Estimates, from a fitted model

# ML-estimated stiffness coefficient C13 [GPa]; ML-estimated bulk modulus [GPa]; ML-estimated thermal conductivity [W/(m K)]; ML-estimated formation enthalpy [eV/atom]; ML-estimated characteristic Debye temperature [kelvin]
Pt3S5 = 38.2, 58, 42.6, -0.36, 252
Tl₂In₃Pb₂I₁₅ = 9.4, 13.2, 0.295, -0.61, 99.9
YNi₂Ga₂C = 97, 140, 19.0, -0.53, 357
Sb₂Te₁.₇Se₁.₃ = 24.9, 41.7, 0.97, -0.19, 176
LiIn₃ = 31.6, 40.3, 86, -0.21, 166
CrCoF₆ = 27.8, 23.2, 2.85, -2.52, 364
Co₂MgTeO₆ = 100, 159, 5.01, -1.73, 513